formula & theory & remark & VBO (first layer − the second layer) [eV] \\
\hline
InP/AlAs heterojunction, strained to GaAs (001) & ML-HSE06 with spin–orbit coupling & this method failed a lab check & 0.25 \\
AlSb/Al0.4375Ga0.5625As0.5Sb0.5 heterojunction, strained to AlAs0.25Sb0.75 (001) & ML-HSE06 with spin–orbit coupling & this method failed a lab check & 0.01 \\
Si0.6875Ge0.28125Sn0.03125/Si1−xGex (x = 0.9375) heterojunction, strained to GaAs (110) & ML-HSE06 with spin–orbit coupling & this method failed a lab check & -0.36 \\
InxGa1−xSb (x = 0.4375)/Al0.0625Ga0.9375As0.875Sb0.125 heterojunction, strained to In0.625Al0.375Sb (001) & ML-HSE06 with spin–orbit coupling & this method failed a lab check & -0.03 \\
AlxGa1−xAs (x = 0.9375)/AlxGa1−xP (x = 0.8125) heterojunction, strained to Ge (001) & ML-HSE06 with spin–orbit coupling & this method failed a lab check & 0.24 \\
AlxGa1−xAs (x = 0.6875)/AlxGa1−xAs (x = 0.4375) heterojunction, strained to Si0.75Ge0.25 (001) & ML-HSE06 with spin–orbit coupling & this method failed a lab check & -0.14 \\
In0.3125Al0.6875As0.375Sb0.625/GaSb on InAs(001) & ML-HSE06 with spin–orbit coupling & this method failed a lab check & -0.48 \\
Al0.8125Ga0.1875As/In0.75Al0.25P on InP(110) & ML-HSE06 with spin–orbit coupling & this method failed a lab check & 0.23 \\
Ge/Si1−xSnx (x = 0.5) heterojunction, strained to Ge (110) & ML-HSE06 with spin–orbit coupling & this method failed a lab check & 0.00 \\
AlxGa1−xP (x = 0.0625)/AlP heterojunction, strained to GaAs (001) & ML-HSE06 with spin–orbit coupling & this method failed a lab check & 0.58 \\
In0.4375Al0.4375Ga0.125As/InxAl1−xAs (x = 0.5625) heterojunction, strained to InP (110) & ML-HSE06 with spin–orbit coupling & this method failed a lab check & -0.01 \\
Si1−xGex (x = 0.25)/Si0.0625Ge0.90625Sn0.03125 heterojunction, strained to Si0.25Ge0.75 (001) & ML-HSE06 with spin–orbit coupling & this method failed a lab check & -0.55 \\
In0.0625Al0.625Ga0.3125N/In0.0625Al0.1875Ga0.75N heterojunction, strained to GaN (0001) & ML-HSE06 with spin–orbit coupling & this method failed a lab check & -0.30 \\
In0.3125Ga0.6875As0.3125Sb0.6875/AlAs1−xSbx (x = 0.4375) heterojunction, strained to GaSb (001) & ML-HSE06 with spin–orbit coupling & this method failed a lab check & 0.48 \\
GaP/In0.6875Ga0.3125As0.6875P0.3125 heterojunction, strained to GaAs (001) & ML-HSE06 with spin–orbit coupling & this method failed a lab check & -0.37 \\
In0.625Ga0.375As/In0.125Al0.6875Ga0.1875As0.625Sb0.375 on InP(001) & ML-HSE06 with spin–orbit coupling & this method failed a lab check & -0.02 \\
In0.1875Ga0.8125As0.1875Sb0.8125/GaSb on InP(001) & ML-HSE06 with spin–orbit coupling & this method failed a lab check & -0.08 \\
GaSb/Hg0.4375Zn0.125Mg0.4375Se on InAs(110) & ML-HSE06 with spin–orbit coupling & this method failed a lab check & 1.46 \\
Zn0.5Cd0.5Se/GaAs0.375Sb0.625 on CdS0.6875Te0.3125(001) & ML-HSE06 with spin–orbit coupling & this method failed a lab check & -1.26 \\
InxGa1−xAs (x = 0.125)/Al0.9375Ga0.0625As0.5Sb0.5 heterojunction, strained to AlAs0.875Sb0.125 (001) & ML-HSE06 with spin–orbit coupling & this method failed a lab check & -0.12 \\
ZnxCd1−xSe (x = 0.125)/In0.75Ga0.25As0.875P0.125 heterojunction, strained to ZnSe0.5Te0.5 (110) & ML-HSE06 with spin–orbit coupling & this method failed a lab check & -0.75 \\
InxGa1−xAs (x = 0.6875)/MgSe1−xTex (x = 0.75) heterojunction, strained to InP (001) & ML-HSE06 with spin–orbit coupling & this method failed a lab check & 0.61 \\
InP/InAs1−xPx (x = 0.3125) heterojunction, strained to In0.5Ga0.5As (001) & ML-HSE06 with spin–orbit coupling & this method failed a lab check & -0.43 \\
In0.125Ga0.875As0.8125P0.1875/Ge heterojunction, strained to AlAs0.1875P0.8125 (001) & ML-HSE06 with spin–orbit coupling & this method failed a lab check & -0.67 \\
MgS1−xSex (x = 0.75)/Si1−xGex (x = 0.28125) heterojunction, strained to Si0.90625Sn0.09375 (001) & ML-HSE06 with spin–orbit coupling & this method failed a lab check & -1.78 \\
AlAs1−xSbx (x = 0.375)/InxGa1−xSb (x = 0.4375) heterojunction, strained to InP (001) & ML-HSE06 with spin–orbit coupling & this method failed a lab check & -1.11 \\
InxGa1−xSb (x = 0.375)/ZnxCd1−xSe (x = 0.25) heterojunction, strained to GaSb (001) & ML-HSE06 with spin–orbit coupling & this method failed a lab check & 1.49 \\
MgS1−xSex (x = 0.5625)/InAs1−xPx (x = 0.6875) heterojunction, strained to In0.25Al0.75As (001) & ML-HSE06 with spin–orbit coupling & this method failed a lab check & -1.82 \\
ZnxCd1−xSe (x = 0.1875)/GaAs1−xSbx (x = 0.9375) heterojunction, strained to InP (001) & ML-HSE06 with spin–orbit coupling & this method failed a lab check & -1.55 \\
GaSb/CdxMg1−xSe (x = 0.5) heterojunction, strained to GaSb (001) & ML-HSE06 with spin–orbit coupling & this method failed a lab check & 1.85 \\
In0.0625Al0.375Ga0.5625As/GaAs0.8125Sb0.1875 on In0.0625Al0.9375P(001) & ML-HSE06 with spin–orbit coupling & this method failed a lab check & -0.52 \\
CdxMg1−xSe (x = 0.6875)/CdSe heterojunction, strained to GaAs (001) & ML-HSE06 with spin–orbit coupling & this method failed a lab check & -0.25 \\